Rough figures, taken from calculations and perturbed at random

approximate hybrid DFT (HSE06) run on wurtzite AlN (No. 186), pair made of a substitutional hafnium impurity at the aluminum site and a substitutional zinc impurity at the aluminum site (HfAl–ZnAl) finished: complex binding energy for Hf_Al[1+] + Zn_Al[0] → (Hf_Al–Zn_Al)[1+] (positive = bound) = 0.43 eV
approximate hybrid DFT (HSE06) run on hexagonal GaN, pair made of a substitutional magnesium impurity at the gallium site and a substitutional manganese impurity at the gallium site (MgGa–MnGa) finished: (1−/0) thermodynamic transition level above the valence band edge = 1.69 eV
approximate hybrid DFT (HSE06) run on YF3 (Pnma), Ar migration by the interstitial mechanism, orthorhombic, charge 0 (remark: In r2SCAN another form that isn't compact lies up to 0.2 eV below the one that the barrier counts from) finished: E_mig along [0 1 0] = 0.42 eV
approximate DFT (r2SCAN) run on orthorhombic Si₂N₂O (No. 36), diffusion of interstitial germanium, +2 charge state finished: E_mig along [0 0 1] = 0.56 eV
approximate hybrid DFT (HSE06) run on 4H-SiC, pair made of a substitutional gallium impurity at the silicon site and a substitutional magnesium impurity at the silicon site (GaSi–MgSi) finished: complex binding energy for Fermi energy at mid-gap (positive = bound) = -0.83 eV
approximate hybrid DFT (HSE06) run on ZB GaAs, pair made of a substitutional nitrogen impurity at the arsenic site and lithium in an interstitial position (N_As–Liᵢ) finished: complex binding energy for neutral pair from neutral constituents (positive = bound) = 0.1 eV
approximate hybrid DFT (HSE06) run on hexagonal La2O3 (P-3m1), Hf on La's site next to interstitial O (remark: the host may rearrange around Hf_La–O_i(-3)) finished: (3−/1−) thermodynamic transition level above the valence band edge = 5.33 eV
approximate DFT (r2SCAN) run on ordered zinc-blende In₀.₅Ga₀.₅As (No. 115), diffusion of interstitial bromine, +1 charge state finished: E_mig within the (0 0 1) plane = 1.37 eV
approximate hybrid DFT (HSE06) run on zircon-type ZrSiO₄, pair made of a substitutional fluorine impurity at the oxygen site and a missing oxygen atom (FO–VO) finished: complex binding energy for F_O[1+] + v_O[0] → (F_O–v_O)[1+] (positive = bound) = 0.35 eV
approximate hybrid DFT (HSE06) run on zinc-blende Si₀.₅Ge₀.₅, pair made of a substitutional carbon impurity at the silicon site and a missing silicon atom (CSi–VSi), ordered alloy structure (remark: C_Si–v_Si can rearrange into a lower defect; C_Si(0) can rearrange into a lower defect) finished: complex binding energy for Fermi energy at the valence band edge (positive = bound) = 0.34 eV
approximate hybrid DFT (HSE06) run on diamond-cubic Ge (Fd-3m), N on Ge's site next to Sn on Ge's site finished: complex binding energy for Fermi energy at the conduction band edge (positive = bound) = 0.57 eV
approximate DFT (r2SCAN) run on zinc-blende GaP (No. 216), diffusion of interstitial cobalt, +1 charge state, unpaired electrons: 2 finished: Em (3D) = 0.74 eV
approximate hybrid DFT (HSE06) run on zinc-blende ZnTe (No. 216), diffusion of interstitial silicon, neutral finished: Em (3D) = 0.88 eV
approximate hybrid DFT (HSE06) run on cubic Y₂O₃ (No. 206), pair made of a substitutional aluminum impurity at the yttrium site and a substitutional calcium impurity at the yttrium site (AlY–CaY) finished: complex binding energy for Al_Y[1+] + Ca_Y[1−] → (Al_Y–Ca_Y)[0] (positive = bound) = 0.26 eV
approximate hybrid DFT (HSE06) run on monoclinic HfO2 (P21/c), Y on Hf's site finished: (1−/0) thermodynamic transition level above the valence band edge = -0.19 eV
approximate hybrid DFT (HSE06) run on β-Si₃N₄, pair made of hydrogen in an interstitial position and hydrogen in an interstitial position (Hᵢ–Hᵢ) finished: complex binding energy for Hᵢ[1−] + Hᵢ[1−] → (Hᵢ–Hᵢ)[2−] (positive = bound) = -0.07 eV